1. tetragonal Nb3B2 (110) on tetragonal ThOTe (001), fit 2: ML-r²SCAN+rVV10 with HSE06 band edges (remark: this method failed a lab check) electron injection barrier -0.21 eV
2. Pm-3m LaZn(111) on P-31m CaSb2O6(10-12): ML-r²SCAN+rVV10 with HSE06 band edges (remark: this method failed a lab check) electron injection barrier 0.02 eV
3. tetragonal NbAs (103) on chalcopyrite AgInTe2 (110): ML-r²SCAN+rVV10 with HSE06 band edges (remark: this method failed a lab check) electron injection barrier 0.17 eV
4. face-centered cubic Pb (100) on trigonal La2O3 (0001), fit 2: ML-r²SCAN+rVV10 with HSE06 band edges (remark: this method failed a lab check) electron injection barrier 2.12 eV
5. tetragonal V3B2 (100) on orthorhombic Zn2SnO4 (010) [spinel (110)]: ML-r²SCAN+rVV10 with HSE06 band edges (remark: this method failed a lab check) electron injection barrier 0.02 eV
6. tetragonal Nb5Se4 (110) on rhombohedral RbErS2 (10-11): ML-r²SCAN+rVV10 with HSE06 band edges (remark: this method failed a lab check; 4f levels left out) electron injection barrier 0.79 eV
7. P63/mmc Ti2AlC(0001) on Pnma GeSe(100), fit 2: ML-r²SCAN+rVV10 with HSE06 band edges (remark: this method failed a lab check) electron injection barrier 0.18 eV
8. fluorite-type PtIn2 (110) on cubic NaBr (100): ML-r²SCAN+rVV10 with HSE06 band edges (remark: this method failed a lab check) electron injection barrier 2.25 eV
9. Pnma SrRuO3(100) on Pmc21 AlInN2(010) [wurtzite (10-10)]: ML-r²SCAN+rVV10 with HSE06 band edges (remark: this method failed a lab check) electron injection barrier 1.18 eV
10. tetragonal MnIr (112) on tetragonal Cu2CdGeSe4 (001): ML-r²SCAN+rVV10 with HSE06 band edges (remark: this method failed a lab check) electron injection barrier 0.30 eV
11. tetragonal WSi2 (001) on trigonal CaMg2As2 (0001): ML-r²SCAN+rVV10 with HSE06 band edges (remark: this method failed a lab check) electron injection barrier 0.91 eV
12. rhombohedral PtTe (0001) on orthorhombic AlInN2 (110) [wurtzite (10-10)]: ML-r²SCAN+rVV10 with HSE06 band edges (remark: this method failed a lab check) electron injection barrier 1.11 eV
13. hexagonal WC (10-10) on rhombohedral Bi2Te3 (0001): ML-r²SCAN+rVV10 with HSE06 band edges (remark: this method failed a lab check) electron injection barrier -0.31 eV
14. hexagonal SrPd5 (0001) on M-LiTa3O8 (010): ML-r²SCAN+rVV10 with HSE06 band edges (remark: this method failed a lab check) electron injection barrier 0.98 eV
15. orthorhombic Cr3C2 (001) on orthorhombic YCuS2 (100): ML-r²SCAN+rVV10 with HSE06 band edges (remark: this method failed a lab check) electron injection barrier 0.83 eV
16. TiSi2 (111) [Fddd] on cubic TiPtSn (100): ML-r²SCAN+rVV10 with HSE06 band edges (remark: this method failed a lab check) electron injection barrier 0.68 eV